BaNiMo2O8 (P-3m1) was studied in ML-r²SCAN, where its wavenumber of the highest-lying longitudinal polar phonon equals 968 cm⁻¹.